Estimates for ideal, clean interfaces

Compound & Theory & Remark & Interfacial work of separation [J m⁻²] \\
\hline
RuO2 (101) on top of NdAlO3 (10-11) & surrogate r2SCAN+rVV10 & this method failed a lab check: work of separation & 1.4 \\
TiW (111) [bcc (111)] on top of LaCu2 (10-10) & surrogate r2SCAN+rVV10 & - & 4.2 \\
β-W (100) on top of PtTe2 (0001) & surrogate r2SCAN+rVV10 & - & 2.5 \\
HfSi (001) on top of AlTi4N3 (0001) & surrogate r2SCAN+rVV10 & - & 4 \\
YPt2 (100) on top of MgAg (100) & surrogate r2SCAN+rVV10 & - & 2.7 \\
VNi3 (101) on top of Rh2P (111) & surrogate r2SCAN+rVV10 & - & 4.1 \\
Cu (100) on top of BaCu2S2 (100) & surrogate r2SCAN+rVV10 & this method failed a lab check: work of separation & 2.2 \\
Pm-3m YbHg(110) on I4/mmm TiAl3(112) & surrogate r2SCAN+rVV10 & - & 2.2 \\
V3B4 (110) on top of TaRu (111) & surrogate r2SCAN+rVV10 & - & 4.6 \\
FePt (100) on top of SnSe2 (0001) & surrogate r2SCAN+rVV10 & this method failed a lab check: work of separation & 2.3 \\
F-43m ScAuSn(100) on Fm-3m LiF(100) & surrogate r2SCAN+rVV10 & - & 0.3 \\
R-3m CuGaO2(01-12) on P-42m AgIn5Se8(001) & surrogate r2SCAN+rVV10 & - & 0.4 \\